Q: What does ML-r2SCAN with HSE06's shift give for amorphous Se-Te-In (35 at.% Te and 14 at.% In, balance Se) (remark: a learned potential made the glass; this method failed a lab check)?
A: The estimated optical gap E_opt from Tauc extrapolation is 0.85 eV.